Estimates, from a fitted model

# ML-estimated elastic constant c12 [GPa]; ML-estimated bulk modulus B [GPa]
F = 3.57 4.01
FeZnNi = 119 134
Co2TiP = 158 211
TeF6 = 4.23 8.8
MgN = 63 106
Al0.5Sn0.5 (No. 139) = 39.9 56
GaAgSnPb2Se5 = 28.2 40.3
TiFe3 = 123 162